Output of a DFT surrogate for known or invented materials (not simulated directly)

Crystal; Symmetry; System; Theory; Remark; Result
Hg3Al3NbPt2O14; No. 14; migration of the Hg vacancy, ion charge: 2, path: the easiest; ML-r²SCAN on a learned potential's paths; -; migration barrier 1.3 eV
Fe5Co5Ir4; No. 12; (710) face; ML-DFT-r2SCAN; -; surface energy 2.4 J/m²
PuCu22Te7Se21F13; P21/c; -; ML-DFT-r2SCAN; -; shear modulus 17 GPa
C2/m As2Te3(001) on P63mc ZnO(11-20); -; -; ML-r²SCAN+rVV10 with HSE06 band edges; -; valence offset (film less substrate) 1.7 eV
Os(0001)/polar orthorhombic hafnia-type ZrO2(110) interface; -; -; ML-r²SCAN+rVV10 with HSE06 band edges; -; electron barrier 2.4 eV
orthorhombic NiGe(001) on top of scheelite-type SrZnF4(001); -; -; ML-r²SCAN+rVV10; this method failed a lab check; work of separation 0.6 J/m²
Hf2Os3Al; No. 166; -; ML-r²SCAN, from the Fermi surface; -; mean plasma frequency 3.8 eV
Sb(0001)/single-layer PtS2 contact; -; -; ML-r²SCAN+rVV10 with HSE06 band edges; this method failed a lab check; electron barrier 0.4 eV
LaGeO2N; I212121; -; ML-DFT-HSE06; -; electronic permittivity 4.2
Cs2Mg2AsP; No. 99; -; ML-DFT-r2SCAN; -; hole mass 0.9 m_e
film of tetragonal ZnGa2S4(100) on hexagonal WS2(0001); -; -; ML-r²SCAN+rVV10 with HSE06 band edges; -; valence offset (film less substrate) -2.6 eV
Sc3Nb2O4; No. 25; (101) face; ML-DFT-r2SCAN; -; work function 3.1 eV
RbMgF3; No. 194; Ni(Mg); ML-r²SCAN with HSE06 band edges; further charges may be stable; transition level above valence band (+1/0) 2.2 eV
Ge2ZrBaO7; No. 8; -; ML-r²SCANh; -; estimated band gap 5.4 eV
AlGaN2(0001) contacted by Ag3Sb; -; -; ML-r²SCAN with HSE06 band edges; this method failed a lab check; electron barrier 1.5 eV
Fm-3m CdO(100) on Fd-3m ZnAl2O4(110); -; -; ML-r²SCAN+rVV10; this method failed a lab check; work of separation 1.3 J/m²